Surrogate-model predictions

amorphous La2Sr2O5/Si gate stack by ML-r2SCAN with hybrid band edges, after melting in r2SCAN (remark: this method failed a lab check) -> conduction-band offset (La2Sr2O5 minus Si) 1.2 eV
amorphous Hf0.8P0.2O2.1/4H-SiC gate stack by ML-r2SCAN with hybrid band edges (remark: a learned potential made the glass; this method failed a lab check) -> conduction-band offset (Hf0.8P0.2O2.1 minus 4H-SiC) 1.5 eV
amorphous GexTi1−xO2 (x = 0.6)/GaN gate stack by ML-r2SCAN with hybrid band edges (remark: a learned potential made the glass; this method failed a lab check) -> conduction-band offset (Ge0.6Ti0.4O2 minus GaN) 1.3 eV
amorphous Hf0.9Y0.1O1.95/Si3Ge gate stack by ML-r2SCAN with hybrid band edges (remark: a learned potential made the glass; this method failed a lab check) -> conduction-band offset (Hf0.9Y0.1O1.95 minus Si3Ge) 1.9 eV
amorphous Sr0.6Si0.4O1.4/SiGe3 gate stack by ML-r2SCAN with hybrid band edges (remark: a learned potential made the glass; this method failed a lab check) -> conduction-band offset (Sr0.6Si0.4O1.4 minus SiGe3) 2.6 eV
amorphous Mg0.6Hf0.4O1.4/GaN gate stack by ML-r2SCAN with hybrid band edges (remark: a learned potential made the glass; this method failed a lab check) -> conduction-band offset (Mg0.6Hf0.4O1.4 minus GaN) 1.6 eV
amorphous Si0.9Mg0.1O1.9 on Ge by ML-r2SCAN with hybrid band edges (remark: a learned potential made the glass; this method failed a lab check) -> conduction-band offset (Si0.9Mg0.1O1.9 minus Ge) 4.3 eV
amorphous Sn0.7Nb0.3O2.15/Si gate stack by ML-r2SCAN with hybrid band edges (remark: a learned potential made the glass; this method failed a lab check) -> conduction-band offset (Sn0.7Nb0.3O2.15 minus Si) -0.5 eV
amorphous Si0.9Ga0.1O1.67N0.19/GaN gate stack by ML-r2SCAN with hybrid band edges (remark: a learned potential made the glass; this method failed a lab check) -> conduction-band offset (Si0.9Ga0.1O1.67N0.19 minus GaN) 3.4 eV
amorphous B0.7Dy0.3O1.5/Ge gate stack by ML-r2SCAN with hybrid band edges (remark: a learned potential made the glass; this method failed a lab check; 4f levels left out) -> conduction-band offset (B0.7Dy0.3O1.5 minus Ge) 3.9 eV
amorphous Ti0.7Y0.3O1.59N0.18/GaN gate stack by ML-r2SCAN with hybrid band edges (remark: a learned potential made the glass; this method failed a lab check) -> conduction-band offset (Ti0.7Y0.3O1.59N0.18 minus GaN) 0.6 eV
amorphous Zr0.9Ho0.1O1.19N0.51 on GaN by ML-r2SCAN with hybrid band edges (remark: a learned potential made the glass; this method failed a lab check; 4f levels left out) -> conduction-band offset (Zr0.9Ho0.1O1.19N0.51 minus GaN) 0.7 eV
amorphous Sr0.6In0.4O0.87N0.22/GaN gate stack by ML-r2SCAN with hybrid band edges (remark: a learned potential made the glass; this method failed a lab check) -> conduction-band offset (Sr0.6In0.4O0.87N0.22 minus GaN) -0.3 eV
amorphous Hf0.9Tb0.1O1.95 on 4H-SiC by ML-r2SCAN with hybrid band edges (remark: a learned potential made the glass; this method failed a lab check; 4f levels left out) -> conduction-band offset (Hf0.9Tb0.1O1.95 minus 4H-SiC) 0.8 eV
amorphous Ta0.7Hf0.3O2.35/Si gate stack by ML-r2SCAN with hybrid band edges (remark: a learned potential made the glass; this method failed a lab check) -> conduction-band offset (Ta0.7Hf0.3O2.35 minus Si) 0.8 eV
amorphous Sc0.6Y0.4O1.5/4H-SiC gate stack by ML-r2SCAN with hybrid band edges (remark: a learned potential made the glass; this method failed a lab check) -> conduction-band offset (Sc0.6Y0.4O1.5 minus 4H-SiC) 0.4 eV
amorphous Tm0.9Al0.1O1.5/GaN gate stack by ML-r2SCAN with hybrid band edges (remark: a learned potential made the glass; this method failed a lab check; 4f levels left out) -> conduction-band offset (Tm0.9Al0.1O1.5 minus GaN) 1.5 eV
amorphous Ta0.9Al0.1O2.4 on Ge7Sn by ML-r2SCAN with hybrid band edges (remark: a learned potential made the glass; this method failed a lab check) -> conduction-band offset (Ta0.9Al0.1O2.4 minus Ge7Sn) 2.0 eV
amorphous B0.8In0.2O1.5/4H-SiC gate stack by ML-r2SCAN with hybrid band edges (remark: a learned potential made the glass; this method failed a lab check) -> conduction-band offset (B0.8In0.2O1.5 minus 4H-SiC) 0.7 eV
amorphous SrZrO3/monolayer MoS2 gate stack by ML-r2SCAN with hybrid band edges (remark: a learned potential made the glass; this method failed a lab check) -> conduction-band offset (SrZrO3 minus MoS2) 3.4 eV
amorphous Ti0.8Sc0.2O1.9/4H-SiC gate stack by ML-r2SCAN with hybrid band edges (remark: a learned potential made the glass; this method failed a lab check) -> conduction-band offset (Ti0.8Sc0.2O1.9 minus 4H-SiC) -0.4 eV
amorphous YLaO3 on Ga2AsP by ML-r2SCAN with hybrid band edges (remark: a learned potential made the glass; this method failed a lab check) -> conduction-band offset (YLaO3 minus Ga2AsP) 1.4 eV
amorphous Zr0.6Y0.4Te1.8/monolayer WSe2 gate stack by ML-r2SCAN with hybrid band edges (remark: a learned potential made the glass; this method failed a lab check) -> conduction-band offset (Zr0.6Y0.4Te1.8 minus WSe2) 0.9 eV
amorphous Sr0.8Ti0.2O1.2/Si gate stack by ML-r2SCAN with hybrid band edges (remark: a learned potential made the glass; this method failed a lab check) -> conduction-band offset (Sr0.8Ti0.2O1.2 minus Si) 1.2 eV
amorphous Be0.7B0.3O1.15/4H-SiC gate stack by ML-r2SCAN with hybrid band edges (remark: a learned potential made the glass; this method failed a lab check) -> conduction-band offset (Be0.7B0.3O1.15 minus 4H-SiC) 2.4 eV
amorphous Sc0.8Eu0.2O1.09N0.27/GaN gate stack by ML-r2SCAN with hybrid band edges (remark: a learned potential made the glass; this method failed a lab check) -> conduction-band offset (Sc0.8Eu0.2O1.09N0.27 minus GaN) 1.2 eV
amorphous Al0.9Ta0.1O1.6 on monolayer MoS2 by ML-r2SCAN with hybrid band edges (remark: a learned potential made the glass; this method failed a lab check) -> conduction-band offset (Al0.9Ta0.1O1.6 minus MoS2) 2.2 eV
amorphous NbScO4 on 4H-SiC by ML-r2SCAN with hybrid band edges (remark: a learned potential made the glass; this method failed a lab check) -> conduction-band offset (NbScO4 minus 4H-SiC) -0.1 eV
amorphous Ta0.9Lu0.1O2.4/4H-SiC gate stack by ML-r2SCAN with hybrid band edges (remark: a learned potential made the glass; this method failed a lab check) -> conduction-band offset (Ta0.9Lu0.1O2.4 minus 4H-SiC) 0.3 eV
amorphous MgO0.86N0.1/4H-SiC gate stack by ML-r2SCAN with hybrid band edges (remark: a learned potential made the glass; this method failed a lab check) -> conduction-band offset (Mg1O0.86N0.1 minus 4H-SiC) -0.8 eV
amorphous Hf0.9P0.1O2.05/Ge7Sn gate stack by ML-r2SCAN with hybrid band edges (remark: a learned potential made the glass; this method failed a lab check) -> conduction-band offset (Hf0.9P0.1O2.05 minus Ge7Sn) 3.3 eV
amorphous BaSiO3/monolayer WS2 gate stack by ML-r2SCAN with hybrid band edges (remark: a learned potential made the glass; this method failed a lab check) -> conduction-band offset (BaSiO3 minus WS2) 3.2 eV